Estimates, from a fitted model

For each compound: ML-estimated band gap [eV]; ML-estimated tensile modulus [GPa]; ML-estimated Hill shear modulus [GPa]
Nb8.64Ta0.36VSe25, 0.63 56 22.0
Ag2GaAl0.6In0.4Se4 (I-4), 1.91 46 16.8
KPrZnS3, 3.10 50 19.8
Hg2AgInTe4 (I-42m), 0.17 38 14.6
Al2Tl2Bi2S9, 1.52 40 16.0
Be3Ga2Ge6O18 (P6/mcc), 6.15 160 59
Cu0.12Li0.88GaO2, 3.04 130 52
EuO8V2Y, 3.16 130 48.0
TiPtSe2O7, 2.44 78 32.3
CuNSeBr (Pmma), 2.28 28 10.6
RbSmSSe, 3.24 62 25.1
Cs6Hg2Zn6S11, 3.24 41 15.8
In4(As2S6)3, 2.39 30 12.1
Y0.97Yb0.03SeBO2, 3.24 51 19.5
LaP3H5NO10, 6.88 54 21.2
YHO2, 5.80 130 50